Please note that all values here are machine-learned estimates of the indicated method's results, not actual calculations or measurements. Some random noise has been added.

For a system consisting of the Al-on-Si substitution at the interface that Si(110) forms with Ru (hcp) (remark: an idealized interface), the surrogate r2SCAN segregation energy per dopant atom is -1.1 eV.
The short answer is that the surrogate r2SCAN segregation energy (negative when the best interface site is more stable than a site inside the semiconductor) for an interface between IrGa and Si(110) containing one Al atom in an interstitial position (remark: an idealized interface) is -3.32 eV.
The surrogate r2SCAN energy of segregation (dopant at the optimal interface site minus dopant in the semiconductor) for a single S interstitial placed at the WGe$_{2}$-on-Si(110) interface (remark: an idealized interface) is -2.24 eV.
For the Al interstitial at the junction of Ni$_{2}$Ge and Ge(001) (remark: an idealized interface), the solute segregation energy (energy with the dopant at its preferred interface site less that with it in the semiconductor) at the surrogate r2SCAN level of theory is about -2.2 eV.
The surrogate r2SCAN number for the dopant segregation energy (positive if the dopant prefers the semiconductor interior to every interface site) of one Ge atom in place of a host Si atom placed at the NbGe$_{2}$-on-Si(110) interface (remark: an idealized interface) is about 0.48 eV.
Using surrogate r2SCAN, we find that the segregation energy (best interface site versus semiconductor bulk, negative values favour pile-up) for the N_i defect at the buried interface of PtGe-covered Si(001) (remark: an idealized interface) is -2.2 eV.
Surrogate r2SCAN | C on a host lattice site at the boundary between Si(001) and a film of TiB (remark: an idealized interface) | interfacial segregation energy (energy at the preferred interface site, taking the semiconductor interior as zero) | about -1.1 eV
For the segregation energy per atom (most stable interface position minus a position inside the semiconductor) of As on the Si sublattice in the interfacial region of Re (hcp)/SiGe(110) (remark: an idealized interface), surrogate r2SCAN yields about -0.88 eV.
Within the surrogate r2SCAN approximation, the interfacial segregation energy for Zn occupying one Si site at the V$_{5}$Si$_{3}$/SiGe(110) interface (remark: an idealized interface) takes the value -1.5 eV.
Estimated segregation energy (energy change on moving the dopant from inside the semiconductor to its most stable interface site) for the Nb interstitial at the buried interface of Rh-covered Ge(001) (remark: an idealized interface) (surrogate r2SCAN): -3.49 eV.
The short answer is that the surrogate r2SCAN segregation energy (energy change on moving the dopant from inside the semiconductor to its most stable interface site) for interstitial Li at the buried interface of Dy$_{2}$O$_{3}$-covered SiGe(001) (remark: an idealized interface; a learned potential made the glass) is about -1.49 eV.
Next is a single Na interstitial where TiSi$_{2}$ meets Ge(111) (remark: an idealized interface), where surrogate r2SCAN puts the minimum segregation energy (interface minus semiconductor interior, at the most favourable site) at about -1.3 eV.
Method: surrogate r2SCAN; property: segregation energy per atom (most stable interface position minus a position inside the semiconductor); structure: a single In atom replacing Si at the SrSi (relaxed from COD 1538529)/Si(110) interface (remark: an idealized interface); value: -2.2 eV.
With exchange and correlation described by surrogate r2SCAN, the dopant segregation energy (positive if the dopant prefers the semiconductor interior to every interface site) for a single Bi atom replacing Si at an interface site in the MoN (rock salt)/Si(110) stack (remark: an idealized interface) is -0.67 eV.
Method: surrogate r2SCAN; property: segregation energy per dopant atom; structure: one Sb atom in place of a host Si atom at the interface of Si(001) with an overlayer of Cd (remark: an idealized interface); value: about -1.35 eV.
